formula & symmetry & functional & electron polaron binding [meV] \\
\hline
wurtzite-derived Mg$_2$PN$_3$ & - & ML-r2SCAN & 110 \\
ZrRa$_6$O$_8$ & Fm$\bar{3}$m, no. 225 & ML-r2SCAN & 127 \\
GaIn$_2$As$_3$ & I$\bar{4}$m2, no. 119 & ML-r2SCAN+rVV10 and r2SCAN & 0 \\
Pb$_8$Hf$_7$BaCs$_2$Cl$_{48}$ & P4$_2$/m, no. 84 & ML-r2SCAN+rVV10 and r2SCAN & 171 \\
ordered Ba$_{0.375}$Ca$_{0.625}$Te & R$\bar{3}$m, no. 166 & ML-r2SCAN+rVV10 and r2SCAN & 32 \\
OsAg$_3$F$_7$ & Cm, no. 8 & ML-r2SCAN & 136 \\
WZrLi$_2$O$_6$ & R$\bar{3}$, no. 148 & ML-r2SCAN & 246 \\
Cu2ZnGeTe4 & I-42m & ML-r2SCAN+rVV10 and r2SCAN & 3 \\
Bi2GeO4 & C2/m & ML-r2SCAN & 75 \\
Sn$_2$Sc$_2$O$_7$ & Fd$\bar{3}$m, no. 227 & ML-r2SCAN & 151 \\
half-Heusler NiYSb & - & ML-r2SCAN & 7 \\
MgRbF$_3$ & P6$_3$/mmc, no. 194 & ML-r2SCAN & 185 \\